## Pt3SnBi2 [No. 194], neutral vacancy on the platinum sublattice (VPt), Pt-rich conditions
ML-r2SCAN results
E_form: 0.62 eV

## Ba2MnMoO6 [No. 225], neutral vacancy on the manganese sublattice (VMn), Mn-rich conditions
ML-r2SCAN+U results
E_form: 3.70 eV